Sr(001) on HfSiO4(100) (zircon structure) by ML-r2SCAN+rVV10 with HSE06 band edges -> Ec − EF at the interface 1.6 eV
Zr6Pd7Al16 (Fm-3m) by ML-r2SCAN+rVV10 -> shear modulus 87 GPa